Estimated by a model fitted to DFT

Compound  Method  Remark  Work of separation [J m⁻²]
hexagonal NdGa2(10-11)/tetragonal MnAl(001) interface  surrogate r²SCAN+rVV10  -  2.85
AgMg(110) on Sn-ended SrSnO3(010) (orthorhombic perovskite structure)  surrogate r²SCAN+rVV10  this method failed a lab check: a work of adhesion's change between two substrates  2.11
Pm-3m Sc3InN(100) on R-3m Sb2Te3(0001)  surrogate r²SCAN+rVV10  this method failed a lab check: work of separation  2.02
Pm-3m LaZn(100) on Cmcm ZrSi2(021)  surrogate r²SCAN+rVV10  -  2.59
I4/mmm Mn2Au(103) on Fm-3m CaO(100)  surrogate r²SCAN+rVV10  this method failed a lab check: work of separation  1.05
SiO2(110) [I-42d]/rhombohedral Sb2TeSe2(0001) interface  surrogate r²SCAN+rVV10  -  0.48
P-6m2 WN(10-12) on P63/mmc NiSb(10-11)  surrogate r²SCAN+rVV10  -  3.42
Pmmn RuB2(001) on I4/mmm XeF2(101)  surrogate r²SCAN+rVV10  this method failed a lab check: work of separation  2.55
cubic SrPd2(100)/pyrochlore La2Sn2O7(100) interface  surrogate r²SCAN+rVV10  this method failed a lab check: work of separation  3.59
body-centered cubic Li(110)/hexagonal perovskite Ba5Nb4O15(0001) interface  surrogate r²SCAN+rVV10  this method failed a lab check: work of separation  1.46
cubic GaP(110)/rhombohedral SnSb2Te4(0001) interface  surrogate r²SCAN+rVV10  -  0.28
I4/mmm VNi3(101) on Pm-3m FeRh(100)  surrogate r²SCAN+rVV10  -  4.91
hexagonal Nb2AlC(0001)/cubic Mo3Ge(100) interface  surrogate r²SCAN+rVV10  -  4.55
β-Co(111)/rhombohedral GeSb2Te4(0001) interface  surrogate r²SCAN+rVV10  this method failed a lab check: work of separation  1.36
antifluorite Be2C(111)/rhombohedral Ba3Nb2O8(0001) interface  surrogate r²SCAN+rVV10  -  0.62
tetragonal BiOBr(001)/cubic CdTe(110) interface  surrogate r²SCAN+rVV10  -  0.17
orthorhombic Ru5Si3(100)/orthorhombic SrCaSi(001) interface  surrogate r²SCAN+rVV10  this method failed a lab check: work of separation  2.69
cubic ZrMo2(111)/cubic Ca(111) interface  surrogate r²SCAN+rVV10  -  2.43
Fm-3m RbI(100) on Fm-3m AgBr(100)  surrogate r²SCAN+rVV10  -  0.33
orthorhombic Sb2Se3(100)/cubic RbBr(110) interface  surrogate r²SCAN+rVV10  -  0.17
tetragonal CoPt(001)/rhombohedral Al2O3(0001) interface  surrogate r²SCAN+rVV10  this method failed a lab check: work of separation  1.35
hexagonal Pt2B(0001)/HfO2(001) [Pbca] interface  surrogate r²SCAN+rVV10  this method failed a lab check: work of separation  1.18
hexagonal VB2(10-11)/tetragonal TiAl3(001) interface  surrogate r²SCAN+rVV10  -  3.85
I-43d Y2C3(110) on Fm-3m Ir(111)  surrogate r²SCAN+rVV10  -  3.46
Ni2Si(100)–CuZn(110) interface  surrogate r²SCAN+rVV10  this method has passed no lab check, and failed one on pairs that react  3.03
tetragonal TiGa3(112)/cubic ScAs(100) interface  surrogate r²SCAN+rVV10  -  1.41
orthorhombic PdGe(101)/tetragonal Hf2Ge(211) interface  surrogate r²SCAN+rVV10  -  3.03
rhombohedral LiPb(11-20)/orthorhombic MoGe2(101) interface  surrogate r²SCAN+rVV10  -  1.62
tetragonal InGaP2(100) [zincblende (110)]/tetragonal BaWO4(001) interface  surrogate r²SCAN+rVV10  -  0.57
cubic HfC(100)/cubic SrZrO3(100) interface  surrogate r²SCAN+rVV10  this method failed a lab check: work of separation  1.51
cubic NiAl(110)/α-Co2Si(101) interface  surrogate r²SCAN+rVV10  -  4.22
cubic MgAg(111)/rhombohedral CsICl2(01-12) interface  surrogate r²SCAN+rVV10  this method failed a lab check: work of separation  1.82